Neural-network predictions for real and hypothetical materials:

Cu4Al20TeAs6S46 (P-1); ML-HSE06; predicted band gap Eg 1.7 eV
Pb2BaF6 (P-62m); ML-HSE06; predicted band gap Eg 5.7 eV
Ge6Te9As16S17 (P-43n); ML-HSE06; predicted band gap Eg 1.8 eV
NaLaS2 (R-3m); ML-GW (G0W0 from r2SCAN); predicted band gap Eg 4.1 eV